film of Tl (0001) on rock salt-structured HfN (110) / ML-r2SCAN+rVV10 (remark: this method failed a lab check) / W_sep 1.8 J/m2
TiN(001) on TaB(101) (CrB structure) / ML-r2SCAN+rVV10 (remark: this method failed a lab check) / W_sep 2.5 J/m2
Ta(110) on OsB2(210) (ruthenium diboride structure) / ML-r2SCAN+rVV10 (remark: this method failed a lab check) / W_sep 4.8 J/m2
film of Nb (110) on MnP-structured NiGe (210) / ML-r2SCAN+rVV10 (remark: this method failed a lab check) / W_sep 3.4 J/m2
film of Au (001) on C49-structured ZrSi2 (001) / ML-r2SCAN+rVV10 (remark: this method failed a lab check) / W_sep 2.7 J/m2
film of CuZn (110) on wurtzite-structured ZnO (10−10) / ML-r2SCAN+rVV10 (remark: this method failed a lab check) / W_sep 1.4 J/m2
film of Pd (111) on molybdenum disilicide-structured MoSi2 (101) / ML-r2SCAN+rVV10 (remark: this method failed a lab check) / W_sep 4.3 J/m2
film of Ba (110) on Hf-terminated aluminium diboride-structured HfB2 (0001) / ML-r2SCAN+rVV10 (remark: this method failed a lab check) / W_sep 1.8 J/m2
film of V (110) on ilmenite-structured MgTiO3 (0001) / ML-r2SCAN+rVV10 (remark: this method failed a lab check) / W_sep 2.2 J/m2
film of Na (110) on X1 oxyorthosilicate-structured La2SiO5 (−101) / ML-r2SCAN+rVV10 (remark: this method failed a lab check) / W_sep 0.5 J/m2
film of Ni (111) on rhombohedral trifluoride-structured AlF3 (01−12) / ML-r2SCAN+rVV10 (remark: this method failed a lab check) / W_sep 0.4 J/m2
Cd(0001) on SrO-ended SrTiO3(001) (cubic perovskite structure) / ML-r2SCAN+rVV10 (remark: this method failed a lab check) / W_sep 0.6 J/m2
film of Ir (001) on S-terminated 211 MAX-structured Ti2SC (0001) / ML-r2SCAN+rVV10 (remark: this method failed a lab check) / W_sep 2.8 J/m2
V(110) on SnO2(100) (rutile structure) / ML-r2SCAN+rVV10 (remark: this method failed a lab check) / W_sep 4.7 J/m2
Sn(100) on MgWO4(010) (wolframite structure) / ML-r2SCAN+rVV10 (remark: this method failed a lab check) / W_sep 0.4 J/m2
film of RuAl (110) on andalusite-structured Al2SiO5 (101) / ML-r2SCAN+rVV10 (remark: this method failed a lab check) / W_sep 0.9 J/m2